Estimates, from a fitted model

tetragonal LuHCl [#129]'s ML-estimated lattice constant c is 24.82 Å. CuEuGeSe4's ML-estimated band gap is 1.47 electron volts. Na2ZnCr4H4O16's ML-estimated band gap is 2.08 electron volts. Cs3Bi1.9Sb0.1Cl9's ML-estimated band gap is 3.02 electron volts.